Surrogate-model predictions

Li3Sb(100) covered by Ni5Ge3(100); surrogate r2SCAN+rVV10 (remark: this method failed a lab check: work of separation); work of interfacial separation 2 J/m²
Bi2O2Se(103) covered by KTbS2(10-14); surrogate r2SCAN+rVV10; work of interfacial separation 0.8 J/m²
CaF2(111) covered by HfH2(112); surrogate r2SCAN+rVV10 (remark: this method failed a lab check: work of separation); work of interfacial separation 1.1 J/m²
I4/m Ti4O5(001) on I4/mmm In(001); surrogate r2SCAN+rVV10; work of interfacial separation 1 J/m²
ZrS3(001) covered by Ag2MoO4(110); surrogate r2SCAN+rVV10; work of interfacial separation 0.5 J/m²
Ccce AuSn4(010) on Pnma GeS(100); surrogate r2SCAN+rVV10 (remark: this method failed a lab check: work of separation); work of interfacial separation 0.4 J/m²
YGe(001) covered by TiRu(100); surrogate r2SCAN+rVV10; work of interfacial separation 3.5 J/m²
Fdd2 Au2O3(010) on Pnma GeSe(001); surrogate r2SCAN+rVV10; work of interfacial separation 1.7 J/m²
Ni2Ge(100) covered by Mn5Ge3(10-10); surrogate r2SCAN+rVV10; work of interfacial separation 2.6 J/m²
CaTe(100) covered by BeO2H2(001); surrogate r2SCAN+rVV10; work of interfacial separation 0.9 J/m²
α-silicon nitride-type Si3N4(10−10)–Ca(001) interface; surrogate r2SCAN+rVV10 (remark: this method failed its lab check); work of separation (WoS) 2.8 J/m²
Ta5Si3(110) covered by PtAl(100); surrogate r2SCAN+rVV10; work of interfacial separation 3.6 J/m²
NdCd(110) covered by ZrGe2(010); surrogate r2SCAN+rVV10; work of interfacial separation 2.5 J/m²
Ti3AlN(110) covered by IrGe(011); surrogate r2SCAN+rVV10; work of interfacial separation 4.4 J/m²
I4/mmm TiGa3(101) on Immm Sr2PdO3(001); surrogate r2SCAN+rVV10 (remark: this method failed a lab check: work of separation); work of interfacial separation 0.9 J/m²
SnTe(110) covered by Hf5Te4(110); surrogate r2SCAN+rVV10 (remark: this method failed a lab check: work of separation); work of interfacial separation 0.7 J/m²